These calculated values have been blurred a little, so none is exact

formula & case & theory & energy lowering upon pairing, Se_Si(+1) + Sn_Si(0) → Se_Si–Sn_Si(+1) [eV] \\
\hline
silicon & Sn substituting for Si beside Se replacing a Si atom & approximate HSE06 & 0.36 \\